Calculated results with some random noise added

- wurtzite GaN, migration of the argon interstitial, charge state 0: approximate r2SCAN Em in the (0 0 1) plane 1.49 eV
- α-Al2O3 (space group R-3c), Sn on Al's site: approximate HSE06 transition level (+1/-1) below Ec 1.85 eV
- monoclinic HfO2 (space group P21/c, #14), barium–niobium complex (Ba_Hf–Nb_Hf): approximate HSE06 (remark: the host may rearrange around Ba_Hf–Nb_Hf(+1)) transition level (+1/-1) above Ev 1.59 eV
- monoclinic ZrO2, fluorine–hafnium complex (F_O–Hf_Zr): approximate HSE06 association energy (positive means attraction) for neutral defects -0.3 eV